# Approximate values from a learned model for possibly hypothetical materials

## CoVCa$_{2}$B$_{2}$O$_{9}$ (No. 11)
ML-r²SCAN results
elastic stiffness constant C$_{44}$: 68.1 GPa

## Al$_{3}$Rh$_{2}$AuZr$_{2}$Hf (No. 6)
ML-r²SCAN results
elastic stiffness constant C$_{44}$: 77.7 GPa

## Y$_{2}$V$_{6}$Ga$_{4}$SbIr$_{6}$ (No. 31)
ML-r²SCAN results
elastic stiffness constant C$_{44}$: 73.5 GPa

## InSc$_{2}$S (No. 160)
ML-r²SCAN results
elastic stiffness constant C$_{44}$: 50.6 GPa

## AgYTeSeO$_{8}$ (No. 82)
ML-r²SCAN results
elastic stiffness constant C$_{44}$: 32.6 GPa

## Rh$_{3}$Ru$_{2}$IrSc$_{12}$ (No. 6)
ML-r²SCAN results
elastic stiffness constant C$_{44}$: 29.6 GPa

## La3RhPd2Te3 (P-62m)
ML-r²SCAN results
elastic stiffness constant C$_{44}$: 31.3 GPa

## NiBa$_{2}$P$_{2}$ (No. 36)
ML-r2SCAN+rVV10 results
elastic stiffness constant C$_{44}$: 22.1 GPa